Output of a DFT surrogate for materials that may not exist:

We ran ML-r2SCAN+rVV10 with HSE06 band edges on the wurtzite-type ZnO(11−20)/Sc(0001) interface and found that its n-SBH is -0.24 eV.

We ran ML-r2SCAN+rVV10 with HSE06 band edges on the Li-terminated γ-LiAlO2-type LiAlO2(101)/Pd(001) interface and found that its n-SBH is 3.20 eV.